Estimates for ideal, clean interfaces

ML-estimated r²SCAN+rVV10 predicts that orthorhombic InI (010) grown on rhombohedral B (011̄2) has a work of separation of 1.81 J/m².
ML-estimated r²SCAN+rVV10 gives Fm-3m HgPo(100) on F-43m YNiSb(110) (remark: this method failed a lab check: work of separation) a work of separation of 1.7 J/m².
ML-estimated r²SCAN+rVV10 predicts that Ga(010) on V-ended V3Si(001) (A15 structure) (remark: this method has passed no lab check, and failed one on pairs that react) has a work of separation of 3.54 J/m².
ML-estimated r²SCAN+rVV10 predicts that cubic TiRe (100) grown on tetragonal AgYTe₂ (001) (remark: this method failed a lab check: work of separation) has a work of separation of 2.28 J/m².